Neural-network predictions (not first-principles results):

ML-r²SCAN+rVV10 gives Cu(111) on Y2SiO5(−111) (X2 oxyorthosilicate structure) (remark: this method failed a lab check) a work of separation of 0.99 J/m².
ML-r²SCAN+U gives YScFe2O6 (R3, rhombohedral) (for T = 300 K) an isotopically pure lattice thermal conductivity of 6.7 W/(m K).
ML-r²SCAN+rVV10 predicts that Ag12SnTe7 (R-3, rhombohedral) has an estimated band gap of 0.10 eV.
ML-r²SCAN+rVV10 gives amorphous Ti47Ge23Nb24Al6 oxide (remark: a learned potential made the glass) a formation energy of -2.80 eV/atom.
ML-r2SCAN meta-GGA gives La2ZrAs(0 1 0) surface (Cmcm, orthorhombic) a work function of 2.72 eV.
ML-r²SCAN+rVV10 gives a LaTe(100)/GaAs(111)B junction (remark: this method failed a lab check) a work of separation of 1.38 J/m².
ML-r²SCAN+rVV10 predicts that SrBi2Te4 (Pnma, orthorhombic) has a bulk modulus of 34.8 GPa.
ML-HSE06 hybrid DFT predicts that the (100) surface of Y5Ta2O12 (C2/m) (from the bulk band edges) has an ionization potential of 2.68 eV.
ML-r²SCAN+rVV10 gives a-Al6Ge9Se67Te18 (remark: a learned potential made the glass) a density of 4.51 g/cm³.
ML-r2SCAN meta-GGA gives an amorphous SiO2/HfO2 stack with an oxide layer whose cations are 75% lead and 25% actinium (remark: a learned potential made the glass; this method failed a lab check; the HfO2 is largely crystalline) a threshold shift of -0.872 V.
ML-r²SCAN with HSE06 band edges predicts that a lithium dopant on a calcium site in BaCa4O5 (C2/m, monoclinic) (remark: further charges may be stable) has a transition level above valence band (0/-1) of 0.81 eV.
ML-r²SCAN+rVV10 with HSE06 band edges predicts that the Cu3Au(111)/ML arsenene junction (remark: this method failed a lab check) has an electron barrier of 0.66 eV.
ML-r²SCAN with HSE06 band edges gives the AlSb(110)/TiIr3 interface (remark: this method failed a lab check) an electron barrier of 0.99 eV.
ML-r²SCAN+rVV10 predicts that a Ni3Se2(10-11)/Mo(110) junction (remark: this method failed a lab check) has a work of separation of 2.89 J/m².
ML-r²SCAN with HSE06's shift predicts that a-P81Sb19 (remark: a learned potential made the glass; this method failed a lab check) has an estimated Tauc gap of 0.88 eV.
ML-r2SCAN meta-GGA predicts that amorphous ZrO2 covered by TcBi (remark: a learned potential made the glass; this method failed a lab check) has an effective work function of 4.31 eV.
ML-r2SCAN meta-GGA predicts that Hf4Co4Ge7 (I4/mmm, tetragonal) has a shear modulus of 104 GPa.
ML-HSE06 hybrid DFT gives a-As11Se83Si6 (remark: a learned potential made the glass) an estimated gap without tail states of 2.27 eV.
ML-r²SCAN+rVV10 gives the NiSi2(110)/ML PdSe2 junction a unrelaxed work of separation of 1.46 J/m².
ML-r2SCAN meta-GGA gives the CdZnTe2(110)/WC interface an interface energy of 2.62 J/m².
ML-r2SCAN meta-GGA gives a neutral germanium-site vacancy in Ba2Zn5Ge (Cmcm, orthorhombic) (Ge-rich) a formation energy of 1.81 eV.
ML-r2SCAN meta-GGA gives the CdSe(0001)/NiSb2 interface an interface energy of 0.67 J/m².
ML-r2SCAN meta-GGA gives antiperovskite Tb3AlC a resistivity at 300 K of 81 μΩ cm.
ML-HSE06 + SOC predicts that an InPSb (Sb fraction 0.5)/AlGaSb (Al fraction 0.25) heterostructure on InAs(001) (remark: this method failed a lab check) has a hole barrier from the first layer into the second of -0.21 eV.